Estimates, from a fitted model

Chapter 3 focuses on VGeRu$_{2}$, with an ML-estimated lattice thermal conductivity of 3.86 W m⁻¹ K⁻¹.
BeGeAs$_{2}$, ML-estimated phonon thermal conductivity: 25.8 W m⁻¹ K⁻¹ (RT)